Surrogate-model predictions for known or invented materials (not first-principles results):

Calculations on In2AlAs3 in Imm2 with ML-r2SCAN+rVV10 yield a hole effective mass of 0.4 mₑ.
With ML-r2SCAN+rVV10, we obtain for orthorhombic C5H7Cl2N5 in Pnma a hole effective mass of 6 mₑ.